Estimates, from a fitted model

Columns: ML-estimated formation enthalpy [eV/atom]; ML-estimated bulk modulus [gigapascals]
GaIO, -1.47 29.5
Nb0.78Hf0.22 (space group Im-3m), -0.07 150
RbYbFeCl7, -1.89 16.8
NaRh3BrO2F11, -1.60 42.8
CeIr2O6, -1.75 215
LiVWO5 (space group P21/c), -2.42 125
Ba9Co2Cl2F20, -3.69 54
PdTeO4 (space group C2/c, #15), -0.90 73
I2O7, -0.14 28.2
CaHgSn, -0.53 48.1
K3Nb2MoAu15, -0.14 97
NdTbO3, -3.80 150
Cu7GeIO5, -0.78 76
CaCdAs2O7, -1.94 89
PrTaO4, -3.52 156
Ti2MnRh, -0.54 179